Estimates for ideal, clean interfaces

We ran ML-predicted r2SCAN+rVV10 on P213 RhSi(100) on R-3m MgCN2(01-12) (remark: this method failed a lab check: work of separation) and found that its W_sep is 0.6 J/m^2.

We ran ML-predicted r2SCAN+rVV10 on the cubic K₂Pt(111)/TiO₂(101) [P4₂/mnm] interface and found that its W_sep is 0.6 J/m^2.

We ran ML-predicted r2SCAN+rVV10 on the orthorhombic Fe₃Al₂Si₄(001)/hexagonal ScTe(101̄0) interface and found that its W_sep is 1.3 J/m^2.

When the B2 TbZn(111)/NaCl-type InTe(100) interface is calculated with ML-predicted r2SCAN+rVV10, the W_sep is 2.3 J/m^2.